Estimates for ideal, clean interfaces

crystal, functional, remark, work of separation W_sep [J/m^2]
monoclinic Ti₈Se₃(001)/cubic ZnSe(110), surrogate r2SCAN+rVV10, this method failed a lab check: work of separation, 1.56
tetragonal Nb₅Se₄(100)/cubic Y₂Ti₂O₇(110), surrogate r2SCAN+rVV10, this method failed a lab check: work of separation, 1.1
tetragonal Pt₂Si(112)/tetragonal Sr₂Nb₅O₉(001), surrogate r2SCAN+rVV10, -, 1.74
Cu(001)/BaWO₄(001) interface, surrogate r2SCAN+rVV10, this method failed a lab check: a work of adhesion's change between two substrates, 0.72